# Estimates from a network trained on simulations for possibly hypothetical materials

Q: What does ML-r²SCAN, quasi-harmonic to first order give for MnSiO₄ in P2/c, No. 13?
A: The mean linear thermal expansion at 300 K by r2SCAN is 5 10⁻⁶/K.

Q: What does ML-r²SCAN give for Ta₆Bi₅As₃O₃₀ in Immm, No. 71?
A: The mean linear thermal expansion at 300 K is 5 ppm/K.

Task: estimate the ML-r²SCAN result for Sc₂Al in P6₃/mmc, No. 194.
Answer: mean linear thermal expansion at 300 K 11 ppm/K

Task: estimate the ML-r²SCAN+U result for Ca₂Fe₃NiS₂O₄ in C2, No. 5.
Answer: mean linear thermal expansion at 300 K 11 ppm/K

Task: estimate the ML-r²SCAN result for Ca₃SbN in P6₃/mmc, No. 194.
Answer: mean linear thermal expansion at 300 K 14 ppm/K

Task: estimate the ML-r²SCAN result for Zr2Rh2In in P4/mbm.
Answer: mean linear thermal expansion at 300 K 10 ppm/K

Task: estimate the ML-r²SCAN, quasi-harmonic to first order result for CaRhAlSi₂ in I4̄m2, No. 119.
Answer: mean linear thermal expansion at 300 K by r2SCAN 11 10⁻⁶/K

Q: What does ML-r²SCAN, quasi-harmonic to first order give for La3Y4ScN8 in Cm?
A: The mean linear thermal expansion at 300 K by r2SCAN is 10 10⁻⁶/K.